Surrogate-model predictions for real and hypothetical materials (not simulated directly):

Mo3FeB3 (space group Cmcm), (130) surface; an ML model of the study of adsorption in HSE06 (starting from r2SCAN's structures); adsorption energy of H by HSE06: -1.03 eV
Mg (0001) (P6_3/mmc)/Sr2In2O5 (100) (Ima2) Schottky contact; ML-r2SCAN+rVV10 with HSE06 band edges (remark: this method failed a lab check); electron barrier: 0.09 eV
SiO2/HfO2 (amorphous, oxide dipole layer with Al/Ge = 50/50); ML-r2SCAN meta-GGA (remark: a learned potential made the glass; this method failed a lab check; the HfO2 is largely crystalline); threshold shift: 0.121 V
MgMnScO4 (space group Pmn21); ML-HSE06 hybrid DFT; estimated band gap: 2.77 eV